ML-r²SCAN+rVV10 with HSE06 band edges predicts that Al on Te's site in BaTe2 [I4/mcm] (in the growth that favours it most) (remark: further charges may be stable) has a formation energy with Fermi level in mid gap of 2.8 eV.
ML-r²SCAN with HSE06 band edges gives Bi on Pb's site in Pb5Zr4TiO15 [Cm] (in the growth that favours it most) (remark: further charges may be stable) a formation energy with Fermi level in mid gap of -0.1 eV.
ML-r²SCAN with HSE06 band edges predicts that Mg-site Pr in MgZrN2 [I41/amd] (optimal growth conditions for forming the defect) (remark: further charges may be stable) has a formation energy with Fermi level in mid gap of 0.3 eV.
ML-r²SCAN with HSE06 band edges predicts that F-site S in zirconium(IV) fluoride [P21/c] (optimal growth conditions for forming the defect) (remark: further charges may be stable) has a formation energy with Fermi level in mid gap of 2.3 eV.
an ML model of the study of a defect (r²SCAN, against HSE06's band edges, with one trapped carrier's self-interaction removed) predicts that interstitial H in HfZrO4 [P-4m2] (remark: further charges may be stable) has a defect's formation energy in mid-gap, under the growth that favours it of 1.2 eV.
ML-r²SCAN with HSE06 band edges gives Ag-site Pd in Ag2GaAlO4 [P21/m] (optimal growth conditions for forming the defect) (remark: further charges may be stable) a formation energy with Fermi level in mid gap of 1.7 eV.
ML-r²SCAN with HSE06 band edges gives Te-site Li in MoTe2O7 [P1] (optimal growth conditions for forming the defect) (remark: further charges may be stable) a formation energy with Fermi level in mid gap of 2.8 eV.
an ML model of the study of a defect (r²SCAN, against HSE06's band edges, with one trapped carrier's self-interaction removed) gives B-site Ge in BiSiBO5 [P31] (remark: further charges may be stable) a defect's formation energy in mid-gap, under the growth that favours it of 1.0 eV.